Estimates from a network trained on simulations for known or invented materials.

Na6Ag2Ge3Te3O19 in C2/m was studied in ML-r2SCANh, where its static dielectric constant equals 9.7.
KZn(NO2)3 in R3 was studied in ML-r²SCAN, where its static dielectric constant equals 6.45.
ZnSn(SO4)3 in R3c was studied in ML-r²SCAN, where its static dielectric constant equals 6.6.
Ba4MgAl6Te5P12 in P-1 was studied in ML-r²SCAN, where its static dielectric constant equals 14.6.
Na2ZnTiO4 in Pc was studied in ML-r²SCAN, where its static dielectric constant equals 6.7.
LiEuP2O7 in P21 was studied in ML-r2SCAN+U and HSE06, where its static dielectric constant equals 7.8.
Within ML-LDA, NdAlTeO6 in P-31c is found to have a static dielectric constant of 12.5.
Within ML-r²SCAN, BaGe2O2N2 in Cmc21 is found to have a static dielectric constant of 12.1.
Within ML-r²SCAN, MgBeS2 in P-4m2 is found to have a static dielectric constant of 7.0.
Y2In7MoO16 in R-3m was studied in ML-r2SCAN and HSE06, where its static dielectric constant equals 24.7.
Within ML-r²SCAN, Fr4Ba5Ra10Ag2O24 in P1 is found to have a static dielectric constant of 20.7.
Within ML-r²SCAN, Cs2Y2Se4O15 in P21/c is found to have a static dielectric constant of 7.9.